Machine-learning estimates (not calculations):

* LiNbO3-type LiUO3: ML-r2SCAN+U and HSE06 static ε_r 20.8
* Ir3In3B in P-62m, (11-20) surface plane: ML-r2SCAN+rVV10 vacuum work function 4.43 eV